These notes report only estimates from a machine-learned model of what the named methods would give, not calculations or measurements. Some random noise has been added.

Here the binding energy (separated minus paired, all defects neutral) for the 1NN complex of Mn occupying one Si site with an empty N lattice site in Si2N2O (Cmc21) is given by ML-predicted HSE06 as 3.5 eV.
The predicted solute segregation energy (energy with the dopant at its preferred interface site less that with it in the semiconductor) for the B_Si substitutional defect in the interfacial region of amorphous HfO1.22N0.52/SiGe(001) (remark: an idealized interface; a learned potential made the glass), using ML-predicted r2SCAN, is -0.5 eV.
The ML-predicted r2SCAN result for the dopant segregation energy of In substituting for Ge placed at the Ni3Si-on-Ge(111) interface (remark: an idealized interface) is -1.1 eV.
Property: interfacial work of separation; system: PdCoO2(01-12) (delafossite structure) covered first with 5.8e14 atoms/cm² of O and then with Pt(111) (remark: not checked against measurements); ML-predicted r2SCAN value: 1.1 J/m².
Here the pairwise binding energy for Zn on the Ge sublattice adjacent to the Cu-on-Si substitution in SiGe (F-43m) (remark: all defects neutral) is given by ML-predicted HSE06 as 1.21 eV.
ML-predicted r2SCAN predicts the segregation energy per dopant atom for the Ga_Ge substitutional defect at the interface of HfSi2 on Ge(001) (remark: an idealized interface) to be -0.5 eV.
The ML-predicted HSE06 defect-pair binding energy (all species neutral, positive for attraction) for the 1NN complex of one Sn atom in place of a host In atom with the Ni_i defect in In2O3 (Ia-3) is -0.02 eV.
The ML-predicted HSE06 result for the binding energy (cost of moving the two defects far apart, all species neutral) of O at a site normally held by C immediately neighbouring N at an interstitial site in SiC (F-43m) is about 3.0 eV.
For an interstitial S atom at the PtIn2/Si(001) interface (remark: an idealized interface), ML-predicted r2SCAN gives the minimum segregation energy (interface minus semiconductor interior, at the most favourable site) as about -2.0 eV.
Turning to Sr-ended SrHfO3(010) (orthorhombic perovskite structure) coated with Ti(0001), with C impurities at 2.5e14 cm⁻² at the boundary (remark: this method failed a lab check: a work of adhesion's change between two substrates), the ML-predicted r2SCAN+rVV10 interfacial work of separation (both surfaces relaxed, impurity retained by the one that binds it more strongly) amounts to about 1.7 J/m2.
Applied to the Pt(111)/rhombohedral oxyfluoride-type YOF(0001) stack with B at a coverage of 1/2 ML between the layers (remark: this method failed a lab check: a work of adhesion's change between two substrates), ML-predicted r2SCAN+rVV10 gives the interfacial work of separation (both surfaces relaxed, impurity retained by the one that binds it more strongly) as 0.8 J/m².
In ML-predicted r2SCAN, the relaxed interfacial work of separation associated with a film of Ag(111) on MgAl2O4(001) (spinel structure) with a sheet density of 7.7e14 Si atoms per cm² at the interface (remark: not checked against measurements) is about 0.04 J/m².
At the ML-predicted HSE06 level, the pair binding energy (energy of the isolated neutral defects minus that of the neutral pair) for germanium with a single N interstitial sitting right next to the Cr_i defect is 2.44 eV.
Here the film-substrate work of separation (including relaxation, with the impurity remaining on the surface where it is more stable) for Mo(110)/rock salt-type CaO(110) with O at 4.6 atoms per nm² between film and substrate (remark: not checked against measurements) is given by ML-predicted r2SCAN as 1.23 J/m2.
The interfacial work of separation (both surfaces relaxed, impurity retained by the one that binds it more strongly) obtained with ML-predicted r2SCAN+rVV10 for Ir(111) deposited over Mn impurities at 6.0e14 cm⁻² on ruthenium diboride-type OsB2(110) (remark: this method has passed no lab check, and failed one on pairs that react) is 4.3 J/m2.
The ML-predicted r2SCAN+rVV10 prediction for the relaxed interfacial work of separation of the Sb(0001)/fluorite-type CoSi2(110) junction incorporating F at a coverage of 0.43 ML (remark: this method has passed no lab check, and failed one on pairs that react) is 1.0 J/m2.
If ML-predicted HSE06 is used for the nearest-neighbour configuration of Ru on the Si sublattice and Zn occupying one Ge site in SiGe, the resulting pairing energy (isolated neutral defects minus neutral pair, positive if bound) is about 0.7 eV.
The defect-pair binding energy (all species neutral, positive for attraction) that ML-predicted HSE06 assigns to a defect pair in β-Ga2O3 with Cl on the O sublattice next to a single H interstitial is -0.17 eV.
